Estimated by a model fitted to DFT

estimated r2SCAN+rVV10 predicts that LaPt$_2$(110) grown on ZrB$_2$(0001) has a work of separation of 4.09 J/m².
estimated r2SCAN+rVV10 gives Nb$_2$AlC(0001) grown on Pd$_4$S(110) a work of separation of 5 J/m².
estimated r2SCAN+rVV10 predicts that P-31m Ta2N(11-2-1) on R-3m Pt2Te3(0001) has a work of separation of 1.65 J/m².
estimated r2SCAN+rVV10 gives CsN$_3$(100) grown on AgCuS(001) a work of separation of 0.44 J/m².
estimated r2SCAN+rVV10 predicts that CoGa(110) grown on Sb$_2$Se$_3$(100) (remark: this method failed a lab check: work of separation) has a work of separation of 0.9 J/m².
estimated r2SCAN+rVV10 predicts that Hf$_5$Si$_3$(10-11) grown on Nb$_2$AlC(10-10) has a work of separation of 2.81 J/m².
estimated r2SCAN+rVV10 gives TmMg(110) grown on Cu(110) a work of separation of 3 J/m².
estimated r2SCAN+rVV10 predicts that Cu(110) grown on AlInN$_2$(100) [wurtzite (11-20)] (remark: this method failed a lab check: work of separation) has a work of separation of 2.11 J/m².